Machine-learning estimates, not calculations

According to ML-r2SCAN+rVV10, monoclinic Ni₃Sn₄(001) on CsCl-type SmRh(110) has a work of separation of 2.4 J/m².
According to ML-r2SCAN+rVV10, rhombohedral RbLuO₂(101̄4) on monoclinic Cu₂GeS₃(010) has a work of separation of 0.8 J/m².